# Surrogate-model predictions for possibly hypothetical materials

We ran ML-r2SCAN+rVV10 on NaCl(100) on Y₃Ge₅(001) (remark: this method failed a lab check) and found that its work of separation (WoS) is 0.4 J m-2.
When Fm-3m TbTe(100) on Cmce Bi2TeO6(110) is calculated with ML-r2SCAN+rVV10 (remark: this method failed a lab check), the work of separation (WoS) is 3.1 J m-2.
When RbLaS₂(101̄4) on Ag₂BaGeS₄(001) is calculated with ML-r2SCAN+rVV10 (remark: this method failed a lab check), the work of separation (WoS) is 0.5 J m-2.
When Fe(110) on OsP₂(101), coincidence cell 2 is calculated with ML-r2SCAN+rVV10 (remark: this method failed a lab check), the work of separation (WoS) is 4.2 J m-2.